Learned estimates of DFT results for known or invented materials:

| crystal | theory | remark | estimated Tauc optical gap [eV] |
|---|---|---|---|
| amorphous In–Ga–As–Te (5 at.% In, 3 at.% Ga, 8 at.% As and 84 at.% Te) | ML-r2SCAN with HSE06's shift | a learned potential made the glass; this method failed a lab check | 0.59 |